Y₂O₂(O₂) (space group P31m) by ML-r2SCAN meta-GGA → F_vib including zero-point energy at 600 K -52 meV per atom
Sc2Hf2Ir (space group P3m1) by ML-r2SCAN meta-GGA → magnetization 0.061 T
LuIn6Ni4Ag5 (space group P1) by ML-r2SCAN meta-GGA → imaginary part of the dielectric constant due to interband transitions at 0.5 eV 98
CoAl(110) deposited on Pd₂Si(101̄1) by ML-r2SCAN+rVV10 → equilibrium interfacial distance d_0 1.81 Å